A fitted model's guesses for materials that may not exist (not calculations):

We ran ML-r2SCAN on amorphous AlTaSiON (18.2 at.% Al, 16.6 at.% Ta, 3.9 at.% Si, 30.7 at.% O and 30.7 at.% N) (remark: a learned potential made the glass) and found that its static dielectric constant is 15.5.

When amorphous bismuth aluminum tin zinc oxide (Al/(Bi+Al+Sn+Zn) = 0.24, Sn/(Bi+Al+Sn+Zn) = 0.11, Zn/(Bi+Al+Sn+Zn) = 0.08) is calculated with ML-r2SCAN (remark: a learned potential made the glass), the static dielectric constant is 19.9.

We ran ML-r2SCAN on amorphous La36B35Al29 oxynitride with 24% N (remark: a learned potential made the glass) and found that its static dielectric constant is 14.4.

When amorphous SiMgON (40.6 at.% Si, 2.6 at.% Mg, 2.8 at.% O and 54 at.% N) is calculated with ML-r2SCAN (remark: a learned potential made the glass), the static dielectric constant is 8.7.

We ran ML-r2SCAN on amorphous S-Ge-Sb-Te (22 at.% Ge, 13 at.% Sb and 11 at.% Te, balance S) (remark: a learned potential made the glass) and found that its static dielectric constant is 11.1.

We ran ML-r2SCAN on amorphous Ga43W28Mg17Sn12 oxide (remark: a learned potential made the glass) and found that its static dielectric constant is 10.8.

When amorphous titanium zirconium oxide (Ti0.72Zr0.28O2) is calculated with ML-r2SCAN (remark: a learned potential made the glass), the static dielectric constant is 29.2.

When amorphous Al48Si43Ca9 oxide is calculated with ML-r2SCAN (remark: a learned potential made the glass), the static dielectric constant is 6.41.

We ran ML-r2SCAN on amorphous aluminum silicon potassium oxide (Si/(Al+Si+K) = 0.18, K/(Al+Si+K) = 0.15) (remark: a learned potential made the glass) and found that its static dielectric constant is 6.99.

When amorphous lanthanum aluminum barium oxide (La0.84Al0.09Ba0.07O1.465) is calculated with ML-r2SCAN (remark: a learned potential made the glass), the static dielectric constant is 24.5.

We ran ML-r2SCAN on amorphous Al42Zr31Ta27 oxide (remark: a learned potential made the glass) and found that its static dielectric constant is 15.8.

We ran ML-r2SCAN on amorphous BYAlON (21.7 at.% B, 13.9 at.% Y, 7.8 at.% Al, 39.6 at.% O and 17 at.% N) (remark: a learned potential made the glass) and found that its static dielectric constant is 10.8.